# Neural-network predictions for real and hypothetical materials

ML-r2SCAN+rVV10 run on Pd (001)/Re-terminated ReB₂ (0001) (rhenium diboride structure) stack finished: spacing = 2.11 Å
ML-r²SCAN run on CaTeS₄ (space group I4₁/acd, tetragonal), at 300 kelvin finished: median lifetime (heat carriers) = 9.1 ps